Estimates, from a fitted model

Table. ML-estimated fundamental gap [eV].
Cs<sub>2</sub>AgBi<sub>0.06</sub>Sb<sub>0.94</sub>Cl<sub>6</sub>: 2.69
CdGa<sub>0.5</sub>In<sub>1.5</sub>Se<sub>4</sub>: 1.91
VBiMo<sub>2</sub>O<sub>8</sub>: 1.20
Cs2Ti0.94Sn0.06Br6: 1.68
Ag4GeS4 (P42/n): 1.95
Cs<sub>6</sub>Zn<sub>0.8</sub>Cd<sub>0.2</sub>S<sub>4</sub>: 3.03
SnCl<sub>0.2</sub>Br<sub>1.8</sub> (Pnma): 3.28
Na<sub>4</sub>ZnGe<sub>2</sub>Se<sub>6</sub>: 2.47
Ag0.0002Cu0.0098Bi2S3: 1.23
TbNaSe<sub>2</sub>: 2.96
ScAgSSe: 1.64
C<sub>3</sub>Ga<sub>4</sub>: 1.57
CdEuSe<sub>4</sub>Si: 2.42
Ni<sub>3</sub>Rb<sub>2</sub>Se<sub>4</sub>: 0.94
HgIF: 2.68
PbTe<sub>0.68</sub>Se<sub>0.32</sub>: 0.26
CoSn<sub>3</sub>P<sub>3</sub>: 0.48
Lu<sub>0.26</sub>Sm<sub>0.74</sub>VO<sub>4</sub>: 3.60
SbSAs<sub>0.1</sub>I<sub>0.9</sub>: 1.80
ZnCr<sub>2</sub>Te<sub>4</sub> (Fd-3m): 0.64
CuK<sub>2</sub>I<sub>4</sub>: 1.75
RbSn<sub>0.7</sub>Ge<sub>0.3</sub>Br<sub>3</sub>: 2.05
NbSmSr<sub>2</sub>O<sub>6</sub>: 3.86
K<sub>0.2</sub>Na<sub>0.8</sub>Sb: 0.78